Estimated by a model fitted to DFT

compound; symmetry; case; functional; remark; result
alpha-Al2O3; R-3c; Be on Al's site next to Cl on O's site; ML-predicted HSE06; shallow levels aren't counted; (+1/0) level measured from the valence band maximum 0.83 eV
monoclinic HfO2; -; interstitial Cr next to interstitial Fe; ML-estimated HSE06; shallow levels aren't counted; transition level above valence band (+3/+2) 2.49 eV
β-Ga2O3; C2/m; nearest-neighbor pair of interstitial Mn and Al in place of one Ga atom; ML-HSE06; shallow levels aren't counted; transition level above valence band (+3/+2) 1.37 eV
diamond cubic Si; Fd-3m; Pt at a Si site paired with a N interstitial; ML-predicted HSE06; shallow levels aren't counted; energy of the 0/-1 transition above the valence band top 0.69 eV